A fitted model's guesses for possibly hypothetical materials:

Calculations on Se$_{0.46}$Ge$_{0.45}$S$_{0.09}$ glass with ML-r²SCAN with HSE06's shift (remark: a learned potential made the glass; this method failed a lab check) yield a predicted band gap energy by the Tauc method of 1.1 eV.
With ML-r²SCAN with HSE06's shift, we obtain for Te$_{0.75}$Si$_{0.13}$Ge$_{0.12}$ glass (remark: a learned potential made the glass; this method failed a lab check) a predicted band gap energy by the Tauc method of 0.7 eV.
Calculations on Hf$_{0.59}$Zr$_{0.22}$Ca$_{0.19}$O$_{1.81}$ glass with ML-r²SCAN with HSE06's shift (remark: a learned potential made the glass; this method failed a lab check) yield a predicted band gap energy by the Tauc method of 5.4 eV.
With ML-r²SCAN with HSE06's shift, we obtain for Te$_{0.85}$Ba$_{0.15}$O$_{1.85}$ glass (remark: a learned potential made the glass; this method failed a lab check) a predicted band gap energy by the Tauc method of 3.6 eV.
With ML-r²SCAN with HSE06's shift, we obtain for amorphous Si13Sb22Te65 (remark: a learned potential made the glass; this method failed a lab check) a predicted band gap energy by the Tauc method of 0.9 eV.
With ML-r²SCAN with HSE06's shift, we obtain for amorphous Ge14Sb8As6Se72 (remark: a learned potential made the glass; this method failed a lab check) a predicted band gap energy by the Tauc method of 1.6 eV.
Calculations on SiO2-B2O3-BaO glass (molar ratio 61:22:17.1) with ML-r²SCAN with HSE06's shift (remark: a learned potential made the glass; this method failed a lab check) yield a predicted band gap energy by the Tauc method of 6.8 eV.
Calculations on Se$_{0.42}$Ge$_{0.38}$As$_{0.2}$ glass with ML-r²SCAN with HSE06's shift (remark: a learned potential made the glass; this method failed a lab check) yield a predicted band gap energy by the Tauc method of 0.9 eV.
With ML-r²SCAN with HSE06's shift, we obtain for W$_{0.32}$Ca$_{0.28}$Ta$_{0.21}$P$_{0.19}$O$_{2.24}$ glass (remark: a learned potential made the glass; this method failed a lab check) a predicted band gap energy by the Tauc method of 4.6 eV.
With ML-r²SCAN with HSE06's shift, we obtain for amorphous Si66B26Ga8 oxide (remark: a learned potential made the glass; this method failed a lab check) a predicted band gap energy by the Tauc method of 6.8 eV.
With ML-r²SCAN with HSE06's shift, we obtain for Al$_{0.47}$Si$_{0.28}$Zr$_{0.25}$O$_{1.77}$ glass (remark: a learned potential made the glass; this method failed a lab check) a predicted band gap energy by the Tauc method of 5.6 eV.
Calculations on Ti$_{0.43}$Al$_{0.26}$Bi$_{0.23}$Mg$_{0.08}$O$_{1.68}$ glass with ML-r²SCAN with HSE06's shift (remark: a learned potential made the glass; this method failed a lab check) yield a predicted band gap energy by the Tauc method of 3.9 eV.
Calculations on barium titanium aluminum oxynitride glass (Ti/(Ba+Ti+Al) = 0.32, Al/(Ba+Ti+Al) = 0.12, N/(N+O) = 0.23) with ML-r²SCAN with HSE06's shift (remark: a learned potential made the glass; this method failed a lab check) yield a predicted band gap energy by the Tauc method of 3.6 eV.
With ML-r²SCAN with HSE06's shift, we obtain for Te$_{0.73}$W$_{0.14}$Nb$_{0.13}$O$_{2.21}$ glass (remark: a learned potential made the glass; this method failed a lab check) a predicted band gap energy by the Tauc method of 3.5 eV.
With ML-r²SCAN with HSE06's shift, we obtain for Zr$_{0.38}$Al$_{0.33}$Si$_{0.23}$Hf$_{0.06}$O$_{1.84}$ glass (remark: a learned potential made the glass; this method failed a lab check) a predicted band gap energy by the Tauc method of 5.5 eV.
With ML-r²SCAN with HSE06's shift, we obtain for Si$_{0.65}$Ti$_{0.18}$B$_{0.17}$O$_{1.92}$ glass (remark: a learned potential made the glass; this method failed a lab check) a predicted band gap energy by the Tauc method of 5.0 eV.
With ML-r²SCAN with HSE06's shift, we obtain for amorphous Ge34Sb21Te32Se13 (remark: a learned potential made the glass; this method failed a lab check) a predicted band gap energy by the Tauc method of 0.5 eV.
With ML-r²SCAN with HSE06's shift, we obtain for Se$_{0.6}$Ge$_{0.18}$Te$_{0.13}$In$_{0.09}$ glass (remark: a learned potential made the glass; this method failed a lab check) a predicted band gap energy by the Tauc method of 1.3 eV.
With ML-r²SCAN with HSE06's shift, we obtain for Si$_{0.6}$Ge$_{0.4}$O$_2$ glass (remark: a learned potential made the glass; this method failed a lab check) a predicted band gap energy by the Tauc method of 5.8 eV.
Calculations on Se$_{0.44}$S$_{0.37}$Ge$_{0.19}$ glass with ML-r²SCAN with HSE06's shift (remark: a learned potential made the glass; this method failed a lab check) yield a predicted band gap energy by the Tauc method of 2.0 eV.
With ML-r²SCAN with HSE06's shift, we obtain for Zr$_{0.45}$Ca$_{0.43}$La$_{0.12}$O$_{1.51}$ glass (remark: a learned potential made the glass; this method failed a lab check) a predicted band gap energy by the Tauc method of 5.2 eV.
With ML-r²SCAN with HSE06's shift, we obtain for Se$_{0.54}$Al$_{0.34}$Sb$_{0.12}$ glass (remark: a learned potential made the glass; this method failed a lab check) a predicted band gap energy by the Tauc method of 1.9 eV.
With ML-r²SCAN with HSE06's shift, we obtain for amorphous Al52Si35Hf13 oxynitride with 64% N (remark: a learned potential made the glass; this method failed a lab check) a predicted band gap energy by the Tauc method of 4.1 eV.
Calculations on amorphous Ti47Nb32Al21 oxide with ML-r²SCAN with HSE06's shift (remark: a learned potential made the glass; this method failed a lab check) yield a predicted band gap energy by the Tauc method of 4.1 eV.